{"formula": "CaY2B10O19", "sg": "C2", "xc": "ML-DFT (r2SCAN)", "hole effective mass [m_e]": 9.1}
{"formula": "Sr8CeY7Cu8Te24", "sg": "P63mc", "xc": "ML-r²SCAN+rVV10", "hole effective mass [m_e]": 0.94}
{"formula": "HfLa2O5", "sg": "#36", "xc": "ML-r²SCAN+rVV10, without spin-orbit coupling, averaged at 300 K, over all directions", "average effective mass of holes [m_e]": 3.20}
{"formula": "SrSi4O9", "sg": "#188", "xc": "ML-DFT (r2SCAN)", "hole effective mass [m_e]": 2.62}
{"formula": "Al2Mg2O5", "sg": "#46", "xc": "ML-DFT (r2SCAN)", "hole effective mass [m_e]": 1.70}
{"formula": "NpK2Se3", "sg": "#12", "xc": "ML-r²SCAN+rVV10", "hole effective mass [m_e]": 9.0}
{"formula": "YRb5O4", "sg": "#59", "xc": "ML-r²SCAN+rVV10", "hole effective mass [m_e]": 4.3}
{"formula": "Ba3Mn3H6C13Se18", "sg": "#2", "xc": "ML-r²SCAN+rVV10", "hole effective mass [m_e]": 4.8}
{"formula": "NbAmRa2O6", "sg": "#14", "xc": "ML-DFT (r2SCAN)", "hole effective mass [m_e]": 3.4}
{"formula": "AlIn3K4P4", "sg": "#6", "xc": "ML-DFT (r2SCAN)", "hole effective mass [m_e]": 0.82}
{"formula": "Mg2VO5H", "sg": "#19", "xc": "ML-DFT (r2SCAN)", "hole effective mass [m_e]": 9.9}
{"formula": "C5H16Cl2O9P2Zn", "sg": "C2", "xc": "ML-r²SCAN+rVV10", "hole effective mass [m_e]": 15.4}
{"formula": "ordered Mg0.9375Zn0.0625Te", "sg": "#111", "xc": "ML-r²SCAN, averaged at 300 K, over all directions", "average effective mass of holes [m_e]": 1.05}
{"formula": "PaLi3Se4", "sg": "#13", "xc": "ML-DFT (r2SCAN)", "hole effective mass [m_e]": 1.26}
{"formula": "ScCsPo2", "sg": "#194", "xc": "ML-r²SCAN+rVV10", "hole effective mass [m_e]": 0.44}
{"formula": "Sm4Ge3Te12", "sg": "#161", "xc": "ML-DFT (r2SCAN)", "hole effective mass [m_e]": 0.92}